Learned estimates of DFT results for real and hypothetical materials (not calculations).

With ML-HSE06, we obtain for the barium niobium ruthenium oxide Ba13NbRu9O33 (Immm) an estimated band gap of 0.04 eV.
Calculations on a bilayer of YP5 with ML-r2SCAN+rVV10 (remark: this method failed a lab check) yield a work of separation of 0.349 J/m².
With ML-r2SCAN, we obtain for U2Cr14NiSe4S16 (I-4m2) a plasma frequency of 0.91 eV.
With ML-r2SCAN+rVV10, we obtain for La4C2Se (R-3m) a plasma frequency of 2.25 eV.